ML-r²SCAN predicts that non-crystalline Zn0.86B0.14O0.557N0.342 (remark: a learned potential made the glass) has an ε_s of 12.6.
ML-r²SCAN predicts that OsInP (space group Aea2) has a bulk elastic modulus of 151 GPa.
ML-r²SCAN gives LaWSi (space group Pnma) a bulk elastic modulus of 104 GPa.
ML-r²SCAN gives a Sb3Al gate electrode on a-Al2O3 (remark: a learned potential made the glass) an unrelaxed work of separation of 0.92 J/m^2.
ML-HSE06 gives a substitutional sodium impurity at the barium site in BaAu3GaS4 (space group Pc) (remark: further charges may be stable) a charge-state transition level (1−/0) referenced to the VBM of 0.06 eV.
ML-r²SCAN predicts that Yb2AuGa6 (space group Amm2) has a plasma frequency of 3.68 eV.
ML-r²SCAN gives NiAs2 on CdS(0001) an interfacial energy of 0.94 J/m^2.
ML-RPBE gives the (0 0 1) surface plane of Ca2MgBiN (space group P4/mmm) a RPBE-calculated carbon adsorption energy ΔE_C* of 3.49 eV.
ML-r2SCAN+rVV10 gives KLiBiCl5 (space group C2/c) a low-frequency dielectric constant of 9.6.
ML-r²SCAN predicts that the neutral scandium vacancy in Sc4AgPd3 (space group R-3m) (scandium-rich environment) has a formation energy E_f of 1.91 eV.
ML-r2SCAN+rVV10 with HSE06 band edges gives ZrS2 monolayer in contact with Cu (110) (remark: this method failed a lab check) an n-type SBH of 0.35 eV.
ML-DD-RSH-CAM gives Al on Be's site in BeZnP4 (space group P41) (remark: further charges may be stable) a charge-state transition level (0/1+) referenced to the VBM of 1.95 eV.
ML-r2SCAN+rVV10 predicts that the (1 1 0) surface plane of C8H16O4 (space group I4) has a VBM depth below vacuum of 6.60 eV.
ML-r²SCAN predicts that the (110) surface of InPt2 (space group I4/mmm) has an E_surf of 1.21 J/m^2.
ML-HSE06 gives Ba4NiO6 (space group R-3c) an ion-clamped dielectric constant of 4.70.
ML-HSE06 gives rubidium hexafluoroplatinate(IV) (space group P-3m1) an estimated bandgap energy of 4.94 eV.
ML-r2SCAN+rVV10 with HSE06 band edges predicts that monolayer TiS3 on NbN(100) (remark: this method failed a lab check) has an n-type SBH of 0.08 eV.
ML-r2SCAN+rVV10 predicts that a Bi2Ir2O7 (111)/HoN (100) junction (remark: this method failed a lab check) has a work of separation of 1.78 J/m^2.
ML-r²SCAN gives Y2SeF4 (space group P42/mnm) a hole effective mass m_h* of 1.17 m0.
ML-r2SCAN+rVV10 with HSE06 band edges gives Ni (111) in contact with orthorhombic perovskite-type NaTaO3 (120) an n-type SBH of 0.38 eV.
ML-r²SCAN predicts that LaSc4Zn5 (space group P4/mmm) has a plasma frequency of 3.56 eV.
ML-r²SCAN gives Zn5Po2N7 (space group Cc) a bulk elastic modulus of 122 GPa.
ML-r2SCAN+rVV10 gives a SrS (100)/CoCr2O4 (110) junction (remark: this method failed a lab check) a work of separation of 0.96 J/m^2.
ML-r²SCAN gives Cs2BaV2O7 (space group R-3m) a bulk elastic modulus of 41.7 GPa.